A fitted model's guesses for possibly hypothetical materials.

non-crystalline Ti₀.₃₃Zr₀.₂₅Al₀.₂₄Si₀.₁₈O₁.₈₈ | ML-r2SCAN (remark: a learned potential made the glass) | dielectric constant κ (static) 15.2
amorphous Hf55Pb45 oxide | ML-r2SCAN (remark: a learned potential made the glass) | dielectric constant κ (static) 21.1
non-crystalline Te₀.₆₄Ge₀.₂₇Se₀.₀₉ | ML-r2SCAN (remark: a learned potential made the glass) | dielectric constant κ (static) 24.4
amorphous Hf45Al37Ta18 oxide | ML-r2SCAN (remark: a learned potential made the glass) | dielectric constant κ (static) 15.3
amorphous Ta66Ga21Hf13 oxide | ML-r2SCAN (remark: a learned potential made the glass) | dielectric constant κ (static) 16.1
non-crystalline Zn₀.₅₅Al₀.₂₇Nb₀.₁₈O₁.₄₁ | ML-r2SCAN (remark: a learned potential made the glass) | dielectric constant κ (static) 14.1
amorphous Si64Y26Ba10 oxide | ML-r2SCAN (remark: a learned potential made the glass) | dielectric constant κ (static) 8.4
non-crystalline La₀.₅₃Si₀.₃₃Al₀.₁₄O₁.₆₆ | ML-r2SCAN (remark: a learned potential made the glass) | dielectric constant κ (static) 15.5
non-crystalline Se₀.₃₅Te₀.₃₃Ta₀.₂₃Ge₀.₀₉ | ML-r2SCAN (remark: a learned potential made the glass) | dielectric constant κ (static) 18.3
amorphous Si56Zr17La16Al11 oxide | ML-r2SCAN (remark: a learned potential made the glass) | dielectric constant κ (static) 9.4
amorphous Fe59Y41 oxide | ML-r2SCAN (remark: a learned potential made the glass) | dielectric constant κ (static) 17.2
non-crystalline Sn₀.₄₇Al₀.₂₉Ga₀.₂₄O₁.₇₃ | ML-r2SCAN (remark: a learned potential made the glass) | dielectric constant κ (static) 12.4
non-crystalline Sn₀.₇₃P₀.₁₄Hf₀.₀₇Ga₀.₀₆O₂.₀₄ | ML-r2SCAN (remark: a learned potential made the glass) | dielectric constant κ (static) 13.1
amorphous Ga23Ge7Se70 | ML-r2SCAN (remark: a learned potential made the glass) | dielectric constant κ (static) 10.7
non-crystalline aluminum zirconium oxynitride (Al₀.₅₅Zr₀.₄₅O₁.₃₈₆N₀.₂₂₆) | ML-r2SCAN (remark: a learned potential made the glass) | dielectric constant κ (static) 16.2
amorphous Sn43Nb43Mg7In7 oxide | ML-r2SCAN (remark: a learned potential made the glass) | dielectric constant κ (static) 17.1
non-crystalline Te₀.₆₁In₀.₂₆Al₀.₀₇W₀.₀₆O₁.₉ | ML-r2SCAN (remark: a learned potential made the glass) | dielectric constant κ (static) 17.4
amorphous La56Si27Zn17 oxide | ML-r2SCAN (remark: a learned potential made the glass) | dielectric constant κ (static) 17.9
amorphous Si67K20B13 oxide | ML-r2SCAN (remark: a learned potential made the glass) | dielectric constant κ (static) 4.94
non-crystalline Hf₀.₆₉In₀.₁₉W₀.₁₂O₂.₀₂ | ML-r2SCAN (remark: a learned potential made the glass) | dielectric constant κ (static) 17.7
amorphous Zn57Sc43 oxide | ML-r2SCAN (remark: a learned potential made the glass) | dielectric constant κ (static) 16.5
non-crystalline Ta₀.₉Hf₀.₀₆Ti₀.₀₄Ox | ML-r2SCAN (remark: a learned potential made the glass) | dielectric constant κ (static) 19.3
amorphous Al56Y21Zr12La11 oxide | ML-r2SCAN (remark: a learned potential made the glass) | dielectric constant κ (static) 14.4
amorphous Sb38W37Zn25 oxide | ML-r2SCAN (remark: a learned potential made the glass) | dielectric constant κ (static) 13.1
non-crystalline B₀.₈₁Zr₀.₁₁Y₀.₀₈Ox | ML-r2SCAN (remark: a learned potential made the glass) | dielectric constant κ (static) 6.28
non-crystalline Ge₀.₅Se₀.₃₆Sb₀.₁₄ | ML-r2SCAN (remark: a learned potential made the glass) | dielectric constant κ (static) 23.8
non-crystalline silicon yttrium lanthanum oxynitride (Si₀.₆₄Y₀.₂₃La₀.₁₃O₁.₀₆₇N₀.₅₀₂) | ML-r2SCAN (remark: a learned potential made the glass) | dielectric constant κ (static) 11.9
amorphous As55Mg45 oxynitride with 66% N | ML-r2SCAN (remark: a learned potential made the glass) | dielectric constant κ (static) 12.1
a-Mg₀.₈In₀.₁₂Ge₀.₀₈ | ML-r2SCAN (remark: a learned potential made the glass) | dielectric constant κ (static) 14.8
non-crystalline Zr₀.₇₁Si₀.₂₅B₀.₀₄O₁.₉₈ | ML-r2SCAN (remark: a learned potential made the glass) | dielectric constant κ (static) 16.4
non-crystalline silicon zirconium oxynitride (Si₀.₉₁Zr₀.₀₉O₀.₃₄₈N₁.₁₀₁) | ML-r2SCAN (remark: a learned potential made the glass) | dielectric constant κ (static) 8.9
non-crystalline Ge₀.₅₄Se₀.₃₂P₀.₁₄ | ML-r2SCAN (remark: a learned potential made the glass) | dielectric constant κ (static) 21.7